- H19C23BrO6 in P-1, no. 2: ML-r2SCAN meta-GGA clamped-ion permittivity ε∞ computed with the r2SCAN functional 3.0
- CdBe2As2 in P-6, no. 174: ML-r2SCAN meta-GGA clamped-ion permittivity ε∞ computed with the r2SCAN functional 13
- AgTiVO5 in Cc: ML-r2SCAN meta-GGA ion-clamped dielectric constant 5.6
- Ca10Ti3FeSi2O21 in C2/c: ML-r2SCAN meta-GGA ion-clamped dielectric constant 4.2
- CuAg2Ge2Si3P6 in I-42m, no. 121: ML-r2SCAN meta-GGA clamped-ion permittivity ε∞ computed with the r2SCAN functional 16
- Ba6Sr2MnV4Co9O36 in Pm, no. 6: ML-r2SCAN+U ion-clamped dielectric constant 5.3
- Mg2ZnMoO6 in I4/m, no. 87: ML-r2SCAN meta-GGA ion-clamped dielectric constant 4.8
- PtOS in P3m1, no. 156: ML-HSE06 hybrid DFT ion-clamped dielectric constant 11
- Tb4Hf3Ag12Se12S6 in Cm: ML-r2SCAN meta-GGA ion-clamped dielectric constant 7.4
- Lu2TeS2 in Immm, no. 71: ML-HSE06 hybrid DFT ion-clamped dielectric constant 6.1
- La3Ga5O8I4Br4 in Cmm2, no. 35: ML-r2SCAN meta-GGA clamped-ion permittivity ε∞ computed with the r2SCAN functional 3.7
- BaBiMoBrO5 in Cm: ML-r2SCAN meta-GGA clamped-ion permittivity ε∞ computed with the r2SCAN functional 4.0
- BiMgO(AsO4) in P2_1/c, no. 14: ML-r2SCAN meta-GGA ion-clamped dielectric constant 3.7
- KSnB2Cl7 in P1: ML-r2SCAN and r2SCAN+rVV10 ion-clamped dielectric constant 3.0
- TiSiSnO6 in Pm, no. 6: ML-r2SCAN meta-GGA ion-clamped dielectric constant 4.5
- Ca3GaP3 in C2/c, no. 15: ML-r2SCAN meta-GGA ion-clamped dielectric constant 8.0
- Al5Cd2Ga5Si5Hg3As20 in Pc, no. 7: ML-r2SCANh ion-clamped dielectric constant 10
- RbWSbO6 in P4_122, no. 91: ML-HSE06 hybrid DFT ion-clamped dielectric constant 3.7
- BaNiCoF6 in P-31c, no. 163: ML-PBEsol+U ion-clamped dielectric constant 2.4
- HfZr2Se6 in P-3m1, no. 164: ML-r2SCAN meta-GGA ion-clamped dielectric constant 10
- CaTiTeO6 in P2_1, no. 4: ML-HSE06 hybrid DFT ion-clamped dielectric constant 3.7
- SrPr2Nb2O9 in I4/mmm, no. 139: ML-HSE06 hybrid DFT ion-clamped dielectric constant 4.4
- Ta2Co2SnTe in P-1, no. 2: ML-r2SCAN meta-GGA clamped-ion permittivity ε∞ computed with the r2SCAN functional 20
- LiCu2Bi7S12 in P-1: ML-r2SCAN meta-GGA clamped-ion permittivity ε∞ computed with the r2SCAN functional 13
- CaGeF6 in Fm-3m, no. 225: ML-HSE06 hybrid DFT ion-clamped dielectric constant 1.9
- Mg3Ag6Br4Cl8 in Cmmm: ML-HSE06 hybrid DFT ion-clamped dielectric constant 3.6
- Cr2Te2O9 in Fdd2, no. 43: ML-HSE06 hybrid DFT ion-clamped dielectric constant 4.4
- Fr2TlFeF6 in Fm-3m, no. 225: ML-r2SCAN+U and HSE06 ion-clamped dielectric constant 2.7
- Ag2CdSiSe4 in I-42m, no. 121: ML-HSE06 hybrid DFT ion-clamped dielectric constant 6.5
- Na2USiO6 in I4_1/acd, no. 142: ML-r2SCAN meta-GGA clamped-ion permittivity ε∞ computed with the r2SCAN functional 3.1
- GeAs2Te4 in P6_3mc, no. 186: ML-r2SCAN meta-GGA clamped-ion permittivity ε∞ computed with the r2SCAN functional 32
- Ca2Sn2Te5O8F6 in C2/m: ML-r2SCAN meta-GGA ion-clamped dielectric constant 4.0